Surrogate-model predictions

* 4H-silicon carbide, $\mathrm{Ge_{Si}}$–$\mathrm{As_{C}}$ center: ML-estimated DFT-HSE06 binding energy (positive if they attract) (As_C(+1) + Ge_Si(0) → As_C–Ge_Si(+1)) -0.09 eV
* In2O3 [Ia-3], Re migration by the interstitial mechanism, bixbyite, charge +2: estimated DFT-r2SCAN migration barrier 1.52 eV
* monoclinic HfO2 [P21/c], P on Hf's site next to Ti on Hf's site: ML-predicted DFT-HSE06 (remark: shallow levels aren't counted) transition level above valence band (-2/-4) 5.25 eV
* θ-alumina, $\mathrm{F_{i}}$–$\mathrm{Be_{i}}$ center: ML-estimated DFT-HSE06 (remark: shallow levels aren't counted) transition level above valence band (+2/+1) 0.16 eV
* hexagonal gallium nitride, $\mathrm{Y_{Ga}}$–$\mathrm{Li_{Ga}}$ center: ML-estimated DFT-HSE06 binding energy (positive if they attract) (Li_Ga(-2) + Y_Ga(0) → Li_Ga–Y_Ga(-2)) 0.16 eV
* diamond cubic silicon [Fd-3m], $\mathrm{Ni_{i}}$–$\mathrm{Cl_{i}}$ center: surrogate DFT-HSE06 (remark: shallow levels aren't counted) transition level above valence band (+1/0) 1.02 eV
* wurtzite zinc oxide, $\mathrm{Cu_{i}}$–$\mathrm{Co_{i}}$ center: estimated DFT-HSE06 binding energy (positive if they attract) (Co_i(+2) + Cu_i(+2) → Co_i–Cu_i(+4)) -1.32 eV
* α-quartz silica [P3$_2$21], $\mathrm{Cr_{i}}$–$\mathrm{Al_{Si}}$ center: ML-estimated DFT-HSE06 binding energy (positive if they attract) (between neutral defects) 4.93 eV
* zinc-blende ZnS [F-43m], Hf on Zn's site next to Sc on Zn's site: ML-DFT-HSE06 (remark: shallow levels aren't counted) transition level above valence band (+3/+2) 1.99 eV
* boron arsenide (BAs) [F-43m], $\mathrm{V_{B}}$-mediated $\mathrm{La_{B}}$ diffusion, zinc-blende, charge state +3: ML-predicted DFT-r2SCAN migration barrier 3.91 eV
* β-gallium oxide, $\mathrm{Zr_{Ga}}$–$\mathrm{Ni_{Ga}}$ center: ML-predicted DFT-HSE06 (remark: shallow levels aren't counted) transition level above valence band (+1/0) 1.09 eV
* diamond-cubic Ge [Fd-3m], Re on Ge's site next to interstitial F: ML-DFT-HSE06 binding energy (positive if they attract) (Fermi level at the conduction band's bottom) 0.65 eV
* zinc blende gallium phosphide [F-43m], $\mathrm{V_{P}}$–$\mathrm{Ti_{Ga}}$ center: surrogate DFT-HSE06 binding energy (positive if they attract) (Fermi level at the conduction band's bottom) 0.83 eV
* zinc blende indium phosphide [F-43m], $\mathrm{Zr_{In}}$–$\mathrm{B_{In}}$ center: surrogate DFT-HSE06 binding energy (positive if they attract) (between neutral defects) -0.02 eV
* hexagonal boron nitride, $\mathrm{Co_{i}}$–$\mathrm{Al_{B}}$ center: estimated DFT-HSE06 binding energy (positive if they attract) (Al_B(0) + Co_i(+2) → Al_B–Co_i(+2)) 0.43 eV
* magnesium oxide (MgO) [Fm-3m], $\mathrm{Zr_{Mg}}$–$\mathrm{C_{Mg}}$ center: ML-predicted DFT-HSE06 binding energy (positive if they attract) (C_Mg(-1) + Zr_Mg(0) → C_Mg–Zr_Mg(-1)) 2.89 eV
* bixbyite scandium oxide, $\mathrm{Y_{Sc}}$–$\mathrm{N_{O}}$ center: surrogate DFT-HSE06 binding energy (positive if they attract) (N_O(+2) + Y_Sc(0) → N_O–Y_Sc(+2)) 0.07 eV
* monoclinic zirconia, $\mathrm{Fe_{i}}$–$\mathrm{C_{i}}$ center: ML-predicted DFT-HSE06 (remark: shallow levels aren't counted) transition level above valence band (-1/-2) 4.31 eV